Formula  Symmetry  Case  Method  Remark  Result
AlInCu2Se2S2  C2  -  ML-r2SCAN  -  predicted volume deformation potential of the band gap aV -3.80 eV
V8Fe6Si4Bi5  Cmmm  -  ML-r2SCAN  -  saturation magnetisation μ_0M_s 0.133 T
Ca6YGaB6O18  R-3  -  ML-r2SCAN  -  electron-polaron binding energy Eb 183 meV
Nb3Ir2RhLa3  P-62m  -  ML-r2SCAN  -  ε2^inter(5 eV) 11.6
Zr2MgSc  Pmm2  -  ML-r2SCAN  -  ε2^inter(3 eV) 12.6
Pa6SiO17  Cmce  300 K  ML-r2SCAN  -  specific-heat-weighted anharmonic phonon linewidth in percent of frequency 3.08
AuCsSe  Pmma  -  ML-r2SCAN+rVV10  -  vibrational contribution to the free energy at 600 K -278 meV per atom
Ir2TiHfCa  I-4m2  -  ML-r2SCAN  -  ρ × λ (best axis) 14.9 ×10⁻¹⁶ Ω m²
S10H14Br2BiN2O2  P-1  -  ML-r2SCAN+rVV10 shifted to the HSE06 gap  -  Δn(589 nm) 0.246
Co3U2Ge  P63/mmc  -  ML-r2SCAN  -  ħω_p (max) 3.22 eV
Ca2Sb3O8  P-1  -  ML-r2SCAN+U and HSE06  -  ionic part of the relative permittivity 12.0
Cs3SbS4  I-43m  -  ML-r2SCAN+rVV10  -  predicted volume deformation potential of the band gap aV -0.73 eV
NiAl6TiO12  R3  -  ML-r2SCAN with spin–orbit coupling  -  energy separation of the spin-split conduction bands 0.8 meV
MgCa5Ge6  Immm  -  ML-r2SCAN  -  N(EF) 0.334 per eV per atom
BaSc3Ga  P21/m  -  ML-r2SCAN  -  T_Debye 246 K
Sn (100)/La2SiO5 (100) (X1 oxyorthosilicate type)  -  -  ML-r2SCAN+rVV10  -  vertical distance across the interface 2.62 Å
Ga4VCa12As3F4  P4/nmm  -  ML-r2SCAN  -  paramagnetic Curie–Weiss temperature -124 K
SrAl2S4  I-4  at 300 K  ML-r2SCAN+rVV10  -  median group velocity vg of the heat carriers 2.41 km/s
BaC5O11  P21/c  -  ML-r2SCAN shifted to the HSE06 gap  -  predicted absorption edge offset above Eg 0.126 eV
MgGeCS2N2  P-43m  -  ML-r2SCAN with spin–orbit coupling  -  valence-band spin-splitting coefficient α 0.0305 eV Å
Ag16As4PdPt  C2/m  -  ML-r2SCAN  -  electrical resistivity times electron MFP 21.3 ×10⁻¹⁶ Ω m²
In4PdRhY2  Amm2  -  ML-r2SCAN  -  ε2^inter(1 eV) 26.1
Zr4CaSr3O12  Pm  -  ML-r2SCAN  -  abs(dh) 0.61 pC/N
ZrSnP2Ir2  R-3m  -  ML-r2SCAN  -  ε2^inter(1.5 eV) 18.9
Ga3PdHf2As4  P-4m2  -  ML-r2SCAN  -  ε2^inter(1.25 eV) 28.6
SnLi2Cs2Se4  Fmm2  -  ML-r2SCAN with spin–orbit coupling  -  spin-splitting energy ΔE (VB) 0.74 meV
Sc2CaS4  Fd-3m  -  ML-r2SCAN+rVV10  -  calculated density 2.62 g/cc
Ag5Hg4Ga5CrTe15  Cm  -  ML-r2SCAN  -  magnitude of the spin polarization at the Fermi level 53.2 %
NaTcS2O8  C2/m  -  ML-r2SCAN  -  predicted smallest direct gap 0.98 eV
CuZn (110)/SrO-terminated SrTiO3 (001) (cubic perovskite type)  -  -  ML-r2SCAN+rVV10  this method failed a lab check  adhesion work (no more than twice the surface energy of the metal) 0.81 J/m²
ErSiGa4  Cmcm  -  ML-r2SCAN  -  ρ × λ (best axis) 12.4 ×10⁻¹⁶ Ω m²
Fe2MgLaO6  P1  -  ML-r2SCAN+U shifted to the HSE06 gap  -  refractive index n (λ = 589 nm) 2.22